Surrogate-model predictions

4H-silicon carbide, Cuᵢ diffusion, +2 charge state
functional: ML-estimated DFT-r2SCAN
migration barrier: 1.74 eV